Machine-learning estimates for possibly hypothetical materials (not first-principles results):

Formula; Theory; Remark; Result
trigonal SnSe₂ (0001) on hexagonal BaNiO₃ (11-20); ML-r2SCAN+rVV10; this method failed a lab check; work of separation per unit area 0.37 J/m^2
Zn/6H-SiC (0001); ML-DFT (r2SCAN); -; interface energy per unit area 1.67 J/m^2
amorphous Si43Al35Sc22 oxide; ML-DFT (r2SCAN); a learned potential made the glass; formation energy per atom -3.14 eV per atom
TiN (001) on scheelite-type SrMoO₄ (112); ML-r2SCAN+rVV10 with HSE06 band edges; -; Schottky barrier height for electrons 0.49 eV